ML estimates for possibly hypothetical materials (not calculations):

Calculations on amorphous Si72Ca28 oxynitride with 35% N with ML-r2SCAN with HSE06's shift (remark: a learned potential made the glass; this method failed a lab check) yield an estimated Tauc band gap of 5.37 eV.
With ML-r2SCAN, we obtain for YAgV (C2/m, monoclinic) an estimated band gap of 0.00 eV.
Calculations on Na2Ga14Ag7Te22I13 (P21, monoclinic) with ML-r2SCAN+rVV10 yield a CBM effective mass of 1.08 m0.
With ML-r2SCAN, we obtain for the Nb2VSe4(4 0 -1) surface (C2/m, monoclinic) a NH3 adsorption energy using the regularized-restored SCAN (r²SCAN) functional of -1.09 eV.
With ML-r2SCAN, we obtain for Mg3In6As8 (P-42m, tetragonal) a shear modulus of elasticity of 26.2 GPa.
With ML-r2SCAN, we obtain for the Nd8Hf14Zr2Al3B21(1 1 1) surface (F-43m, cubic) a WF of 3.37 eV.
With ML-r2SCAN+rVV10 with HSE06 band edges, we obtain for Pca21 ZrO2(100) on P-3m1 SnS2(0001) a valence band offset of ZrO2 with respect to SnS2 of -0.81 eV.
Calculations on Fe(100)/ML GaTe with ML-r2SCAN+rVV10 yield an energy per unit area to separate the interface into unrelaxed slabs of 1.55 J m⁻².